Neural-network predictions for known or invented materials:

crystal & theory & remark & Young modulus [GPa] \\
\hline
amorphous C$_{39}$Zr$_{61}$ alloy (1.538 g/cm3) & ML-r2SCAN+rVV10 & a learned potential made the glass & 96 \\
amorphous 98SiO$_{2}$-2K$_{2}$O (mol%) & ML-r2SCAN+rVV10 & a learned potential made the glass & 64 \\
amorphous Zr40Fe38Y22 oxide & ML-r2SCAN+rVV10 & a learned potential made the glass & 119 \\
a-Si$_{28}$C$_{27}$N$_{33}$H$_{12}$ (2.138 g/cm3) & ML-r2SCAN+rVV10 & a learned potential made the glass & 130 \\
amorphous Si89Hf6Fe5 oxide & ML-r2SCAN+rVV10 & a learned potential made the glass & 68 \\
amorphous Si28Al27Ba24Y21 oxynitride with 50% N & ML-r2SCAN+rVV10 & a learned potential made the glass & 95 \\
a-Si$_{94}$Ta$_{6}$ (2.349 g/cm3) & ML-r2SCAN+rVV10 & a learned potential made the glass & 119 \\
amorphous 88.9ZrO$_{2}$-11.1Lu$_{2}$O$_{3}$ (mol%) & ML-r2SCAN+rVV10 & a learned potential made the glass & 136 \\
amorphous Sb42Si29Ga11Se18 & ML-r2SCAN+rVV10 & a learned potential made the glass & 45.5 \\
a-Al$_{23}$Sb$_{12}$As$_{47}$Te$_{18}$ & ML-r2SCAN+rVV10 & a learned potential made the glass & 40.4 \\
amorphous 51.5TiO$_{2}$-31.6HfO$_{2}$-10.5Lu$_{2}$O$_{3}$-6.4Nb$_{2}$O$_{5}$ (mol%) & ML-r2SCAN+rVV10 & a learned potential made the glass & 123 \\
a-Ge$_{37}$Te$_{24}$S$_{39}$ & ML-r2SCAN+rVV10 & a learned potential made the glass & 22.3 \\
amorphous Bi70Ga30 oxide & ML-r2SCAN+rVV10 & a learned potential made the glass & 49.4 \\
amorphous As$_{14}$Hf$_{86}$ alloy & ML-r2SCAN+rVV10 & a learned potential made the glass & 106 \\
amorphous 50.9HfO$_{2}$-18.3Al$_{2}$O$_{3}$-30.8WO$_{3}$ (mol%) & ML-r2SCAN+rVV10 & a learned potential made the glass & 97 \\
amorphous 50.4Al$_{2}$O$_{3}$-40.6GeO$_{2}$-9SnO$_{2}$ (mol%) & ML-r2SCAN+rVV10 & a learned potential made the glass & 136 \\
amorphous 53SnO$_{2}$-31ZnO-16HfO$_{2}$ (mol%) & ML-r2SCAN+rVV10 & a learned potential made the glass & 124 \\
amorphous 43ZnO-41SnO$_{2}$-16GeO$_{2}$ (mol%) & ML-r2SCAN+rVV10 & a learned potential made the glass & 107 \\
amorphous 50.4Ga$_{2}$O$_{3}$-27.1SiO$_{2}$-22.6HfO$_{2}$ (mol%) & ML-r2SCAN+rVV10 & a learned potential made the glass & 105 \\
amorphous Zr59Ti41 oxide & ML-r2SCAN+rVV10 & a learned potential made the glass & 134 \\
amorphous Sn82Si18 oxide & ML-r2SCAN+rVV10 & a learned potential made the glass & 110 \\
amorphous 54SrO-46HfO$_{2}$ (mol%) & ML-r2SCAN+rVV10 & a learned potential made the glass & 80 \\
a-N$_{62}$B$_{32}$W$_{6}$ & ML-r2SCAN & a learned potential made the glass; the modulus is about 15% above a fully relaxed glass's & 142 \\
a-Ge$_{22}$Ga$_{2}$Se$_{76}$ & ML-r2SCAN+rVV10 & a learned potential made the glass & 13.6 \\